ML-r²SCAN gives amorphous Y69Ti31 oxide (remark: a learned potential made the glass) a static dielectric constant ε0 of 20.9.
ML-r²SCAN predicts that amorphous N94Sr6 oxynitride with 27% N (remark: a learned potential made the glass) has a static dielectric constant ε0 of 6.81.
ML-r²SCAN gives amorphous As0.39Te0.43Se0.18 (remark: a learned potential made the glass) a static dielectric constant ε0 of 21.0.
ML-r²SCAN predicts that amorphous Si54Nb33Fe13 oxide (remark: a learned potential made the glass) has a static dielectric constant ε0 of 8.1.
ML-r²SCAN gives amorphous Zr78Sr14La8 oxide (remark: a learned potential made the glass) a static dielectric constant ε0 of 21.9.
ML-r²SCAN gives amorphous Ti0.66Nb0.34O2.17 (remark: a learned potential made the glass) a static dielectric constant ε0 of 29.5.
ML-r²SCAN gives amorphous Ge42Se27Te31 (remark: a learned potential made the glass) a static dielectric constant ε0 of 21.6.
ML-r²SCAN gives amorphous Hf/Ca-doped SiO2 (14 cation % Hf and 7 cation % Ca) (remark: a learned potential made the glass) a static dielectric constant ε0 of 5.55.
ML-r²SCAN predicts that amorphous Hf0.52Ta0.32Nb0.16O2.24 (remark: a learned potential made the glass) has a static dielectric constant ε0 of 19.1.
ML-r²SCAN gives amorphous Si39B36Al25 oxide (remark: a learned potential made the glass) a static dielectric constant ε0 of 4.32.
ML-r²SCAN gives amorphous Zr0.55Y0.45O1.775 (remark: a learned potential made the glass) a static dielectric constant ε0 of 21.7.
ML-r²SCAN predicts that amorphous MgTiOxNy (Mg:Ti = 68:32, O:N = 23:77) (remark: a learned potential made the glass) has a static dielectric constant ε0 of 16.6.
ML-r²SCAN predicts that amorphous Ge0.16Sb0.22Te0.2S0.42 (remark: a learned potential made the glass) has a static dielectric constant ε0 of 17.7.
ML-r²SCAN predicts that amorphous B0.57Si0.4P0.03O1.73 (remark: a learned potential made the glass) has a static dielectric constant ε0 of 3.64.
ML-r²SCAN predicts that amorphous Zn0.36In0.36Ga0.2Zr0.08O1.36 (remark: a learned potential made the glass) has a static dielectric constant ε0 of 15.1.
ML-r²SCAN predicts that amorphous Zr0.13Te0.68Se0.19 (remark: a learned potential made the glass) has a static dielectric constant ε0 of 28.8.
ML-r²SCAN gives amorphous Zr0.46Sr0.41Si0.13O1.59 (remark: a learned potential made the glass) a static dielectric constant ε0 of 15.3.
ML-r²SCAN predicts that amorphous La0.61Ta0.33Ba0.06O1.8 (remark: a learned potential made the glass) has a static dielectric constant ε0 of 21.9.
ML-r²SCAN predicts that amorphous SiSrOxNy (Si:Sr = 90:10, O:N = 50:50) (remark: a learned potential made the glass) has a static dielectric constant ε0 of 7.32.
ML-r²SCAN predicts that amorphous Ge0.17Si0.22Te0.52Se0.09 (remark: a learned potential made the glass) has a static dielectric constant ε0 of 13.3.
ML-r²SCAN predicts that amorphous Si0.42La0.27B0.18Ge0.13O1.775 (remark: a learned potential made the glass) has a static dielectric constant ε0 of 9.2.
ML-r²SCAN gives amorphous HfLaTaMgOxNy (Hf:La:Ta:Mg = 37:32:18:13, O:N = 41:59) (remark: a learned potential made the glass) a static dielectric constant ε0 of 24.2.
ML-r²SCAN gives amorphous HfZrWOxNy (Hf:Zr:W = 61:31:8, O:N = 79:21) (remark: a learned potential made the glass) a static dielectric constant ε0 of 22.9.
ML-r²SCAN predicts that amorphous Ta0.41Hf0.24Ti0.2Zn0.15O2.055 (remark: a learned potential made the glass) has a static dielectric constant ε0 of 20.1.
ML-r²SCAN gives amorphous Al0.47Ta0.41Si0.12O1.97 (remark: a learned potential made the glass) a static dielectric constant ε0 of 10.6.
ML-r²SCAN gives amorphous HfScSiAlOxNy (Hf:Sc:Si:Al = 50:23:18:9, O:N = 50:50) (remark: a learned potential made the glass) a static dielectric constant ε0 of 19.5.
ML-r²SCAN predicts that amorphous Sn0.61Ge0.26Te0.13 (remark: a learned potential made the glass) has a static dielectric constant ε0 of 30.6.
ML-r²SCAN gives amorphous In0.96Hf0.04O1.52 (remark: a learned potential made the glass) a static dielectric constant ε0 of 16.4.
ML-r²SCAN gives amorphous Sc67H18N15 at 2.289 g/cm³ (remark: a learned potential made the glass) a static dielectric constant ε0 of 15.4.
ML-r²SCAN gives amorphous Ge0.08Te0.48Se0.44 (remark: a learned potential made the glass) a static dielectric constant ε0 of 21.7.
ML-r²SCAN predicts that amorphous Te78Nb17Bi5 oxide (remark: a learned potential made the glass) has a static dielectric constant ε0 of 25.9.
ML-r²SCAN predicts that amorphous Te0.45Bi0.42Hf0.08Si0.05O1.79 (remark: a learned potential made the glass) has a static dielectric constant ε0 of 22.8.